- ZnNiAl4O8 (R3m): ML-r²SCAN+U (remark: without LO-TO splitting) highest optical phonon frequency at Γ 800 cm^-1
- amorphous Ge74Sn26 oxide: ML-r²SCAN+rVV10 (remark: a learned potential made the glass) elastic modulus (E) 59 GPa
- Y₄NiSi (P6₃mc, no. 186): ML-DFT-r2SCAN modulus of rigidity 27.1 GPa
- Li₈ThSe₆ (R3̄, no. 148): ML-DFT-r2SCAN estimated VBM–CBM gap 3.20 eV
- Ca₅La₃Au₈S₁₆ (P4/mmm, no. 123): ML-DFT-r2SCAN bulk modulus B 63 GPa
- LaOs2 on F-terminated diamond(001): ML-DFT-r2SCAN areal energy density of the interface -3.07 J/m^2
- Ba₇CaAl₁₂SiO₂₄ (R3m, no. 160): ML-DFT-r2SCAN estimated VBM–CBM gap 1.57 eV
- Ni₁₃Rh₂O₁₆ (R3̄m, no. 166): ML-r²SCAN+U effective mass of electrons 1.45 mₑ
- MgScTaZnAu₆ (P4mm, no. 99): ML-DFT-r2SCAN Drude plasma energy ħΩ_p 4.86 eV
- Sn (I41/amd), dilute Cu solute: ML-DFT-r2SCAN ΔH_sol (elemental solute reference) 0.75 eV
- ScZr₃Co₄ (Pmmm, no. 47), (211) face: an ML model of the study of adsorption in HSE06+D4 (starting from r²SCAN's structures) HSE06-D4 adsorption energy of OH -2.38 eV
- YPd₂Zn (P6₃/mmc, no. 194), interstitial Pd diffusion, path: the easiest: ML-r²SCAN on a learned potential's paths activation energy for migration 0.52 eV
- F-43m TiCoSb(110) on P63/mmc MoSe2(0001): ML-r²SCAN+rVV10 (remark: this method failed a lab check) work of separation per unit area 0.73 J/m^2
- double-layer Nb₃IrS₈: ML-r²SCAN+rVV10 (remark: this method failed a lab check) separation energy per unit area 0.354 J/m^2
- interface between V₂Ga₅ and gallium arsenide (100): ML-r²SCAN with HSE06 band edges (remark: this method failed a lab check) ΦBn 0.64 eV
- monolayer HfS2 on Ir(110): ML-r²SCAN+rVV10 Wad (unrelaxed) 2.07 J/m^2